crystal & symmetry & system & functional & remark & result \\
\hline
CaLaMg4 & C2/m & - & ML-r²SCAN & - & predicted band gap 0.00 eV \\
Zr6CuZn & Pm-3 & - & ML-r²SCAN & - & predicted band gap 0.00 eV \\
Al15.7Si15Y5La2.7O54.9N6.8 glass & - & - & ML-r²SCAN & a learned potential made the glass & predicted bandgap with tail states 3.71 eV \\
Ca5Al2S4 & Cmce & - & ML-r²SCAN & - & Drude plasma frequency 1.97 eV \\
Ta6Ti4W4O35 & P31c & - & ML-r²SCAN+rVV10 & - & electron effective mass m* 1.49 m₀ \\
BaHf on top of a-HfO2 & - & - & ML-r²SCAN & a learned potential made the glass & work of adhesion W_ad for rigid separation 2.43 J/m2 \\
Li8MgBe8Ni7F48 & P1 & - & ML-PBEsol+U, on the structure from r²SCAN+U & - & ε_inf 2.72 \\
ordered InAs0.2P0.8 & P2_1 & (0 1 2) slab & ML-r²SCAN+rVV10 & - & ionisation energy 5.37 eV \\
Lu2MgTi & P4/mmm & (1 0 1) slab & ML-r²SCAN & - & work function φ 3.36 eV \\
CsY4Ge5 & Cmmm & - & ML-r²SCAN & - & Drude plasma frequency 2.53 eV \\
VGaSb2 & Fm-3m & - & ML-r²SCAN+rVV10 & - & shear elastic modulus 30.9 GPa \\
Ca7Mg7Mn11Co3O42 & P2_1/m & (0 0 1) slab & ML-r²SCAN & - & specific surface energy 1.34 J/m2 \\
TiSn3O8 & Immm & missing O atom & ML-DD-RSH-CAM & further charges may be stable & (+1/0) CTL above the VBM 3.56 eV \\
Pd3Pb/diamond (111) contact & - & - & ML-r²SCAN with HSE06 band edges & this method failed a lab check & n-type Schottky barrier 4.03 eV \\
BaAg2SnSe4 & I222 & Ag-on-Ba antisite, under the most favorable growth conditions for the defect & ML-r²SCAN+rVV10 with HSE06 band edges & further charges may be stable & defect formation energy E^f for a mid-gap Fermi level -0.12 eV \\
K2CdTe2Pb2S4 & Ibam & T/K = 300 & ML-r²SCAN+rVV10 & - & lattice contribution to thermal conductivity in the isotopically pure limit 0.45 W/(m·K) \\